Estimates from a network trained on simulations for known or invented materials (not first-principles results)

[ML-r²SCAN+rVV10] Nb (110) (Im-3m) on a WB₂ (0001) (P6₃/mmc) substrate (remark: this method failed a lab check): work of separation = 5.79 J/m2
[ML-r²SCAN+rVV10] Ca₂ZnN₂ (110) (I4/mmm) on a RbYS₂ (10-14) (R-3m) substrate (remark: this method failed a lab check): work of separation = 0.77 J/m2
[ML-r²SCAN+rVV10] Cs₂PtC₂ (10-10) (P-3m1) on an InGaAs₂ (100) (P-4m2) [zincblende (110)] substrate (remark: this method failed a lab check): work of separation = 0.29 J/m2
[ML-r²SCAN+rVV10] RbBr (100) (Fm-3m) on a BiOF (001) (P4/nmm) substrate (remark: this method failed a lab check): work of separation = 0.31 J/m2